Surrogate-model predictions

When a Fe interstitial complexed with a Zn dopant on a Si site (Fe$_{i}$–Zn$_{Si}$) in α-quartz silicon dioxide is calculated with surrogate HSE06 (remark: shallow levels aren't counted), the ε(2+/1+) − E$_{v}$ is 0.09 eV.
When a W dopant on a Zr site complexed with a N dopant on an O site (WZr–NO) in monoclinic zirconium oxide [#14] is calculated with ML-HSE06 (remark: shallow levels aren't counted), the ε(1−/2−) − E$_{v}$ is 5.07 eV.
When a P dopant on a F site complexed with a Na dopant on a Ca site (PF–NaCa) in cubic calcium fluoride is calculated with ML-HSE06 (remark: shallow levels aren't counted), the ε(5+/3+) − E$_{v}$ is 2.31 eV.
We ran surrogate HSE06 on a W dopant on a Zn site complexed with a Re dopant on a Zn site (WZn–ReZn) in IGZO (InGaZnO$_{4}$) [#10] (ordered alloy) (remark: shallow levels aren't counted) and found that its ε(2+/1+) − E$_{v}$ is 2.78 eV.